These notes report only estimates from a machine-learned model of what the named methods would give, not calculations or measurements. Some random noise has been added.

For a single As atom replacing Ge as a nearest neighbour of Re substituting for Ge in Ge, we find the ML-HSE06 neutral-pair binding energy (positive when the pair is more stable than its separate neutral parts) to be 1.0 eV.
For a system consisting of a defect pair in SiGe, ordered as zinc blende (the real alloy is random) with the Au-on-Si substitution next to Sn on the Ge sublattice, the ML-HSE06 neutral binding energy (referenced to the two isolated neutral defects, positive if pairing is favoured) is 0.03 eV.
Note that the ML-HSE06 vacancy-dopant cluster binding energy (amount by which the neutral cluster lies below all its isolated neutral parts) for a vacancy whose nearest neighbours include two Be and one Te in Si (Fd-3m) is 6.4 eV.
The predicted defect-defect binding energy for Sc on a host lattice site in the first coordination shell of the F-on-Si substitution in silicon (remark: all defects neutral), using ML-HSE06, is 3.6 eV.
